{"compound": "a-Si0.9Nb0.1O2.05 on a ML MoS2 substrate", "method": "ML-r2SCAN with hybrid band edges", "remark": "a learned potential made the glass; this method failed a lab check", "conduction-edge offset (Si0.9Nb0.1O2.05 relative to MoS2) [eV]": 2.3}
{"compound": "amorphous WO3–HfO2–Nb2O5 (62.5 mol% WO3, 33.3 mol% HfO2, 4.2 mol% Nb2O5)", "method": "ML-r2SCAN with HSE06's shift", "remark": "a learned potential made the glass; this method failed a lab check", "predicted Tauc optical gap [eV]": 4.2}